# Approximate values from a learned model

formula & symmetry & system & method & result \\
\hline
trigonal Li3HfMg8C2 & P3m1 & - & ML-r2SCAN & bulk modulus B 44.7 GPa \\
Fm-3m NaI(100) on F-43m GaP(111)B & - & - & ML-r2SCAN+rVV10 with HSE06 band edges & valence band discontinuity ΔE_v (positive if higher in NaI) -1.56 eV \\
tetragonal titanium dioxide & P42/mnm & neutral Ti-site vacancy, μ_Ti at the Ti-rich limit & ML-r2SCAN & E_f 13.97 eV \\
triclinic Y16CuW7O48 & P1 & - & ML-r2SCAN & formation energy -3.16 eV atom⁻¹ \\